1. Be₃MoN₄ (space group Pmn2₁, #31): ML-r2SCANh formation enthalpy -0.90 eV atom⁻¹
2. Mg6ScTiNi6O16 (space group F-43m): ML-r²SCAN formation enthalpy -2.30 eV atom⁻¹